Estimates, from a fitted model

ML-estimated incompressibility [GPa]
TiSiBr = 31
In₀.₁₉Sb₁.₈₁Se₀.₀₀₃ = 38
Cu₂Mo₃C₀.₃N₀.₇ = 270
Mn₀.₀₁₀₂Ni₁.₀₀₉₈O₂ = 74
Nb₃Sn₀.₃₆Ge₀.₅₄ = 170
Al₃Sc₀.₄₃Hf₀.₅₇ = 100
BaMnO2 = 80
In₀.₂₅O₀.₇₅ = 110